Values estimated by a neural network (not calculations):

amorphous Co76B16Nb8 by ML-r²SCAN (remark: a learned potential made the glass) => material density 8.50 g/cm^3
Fm-3m CaSe (100) with an I-4 Zr3Te (101) overlayer by ML-r2SCAN+rVV10 with HSE06 band edges (remark: this method failed a lab check) => ΦBn 0.42 eV